These calculated values have been blurred a little, so none is exact

[approximate HSE06] silicon, 1NN complex of C substituting for Si with the Si monovacancy: fixed-charge binding energy (q = +1) = 0.5 eV
[approximate HSE06] cubic GaAs, N in place of one As atom beside In at a Ga site: binding energy evaluated at mid-gap = 0.34 eV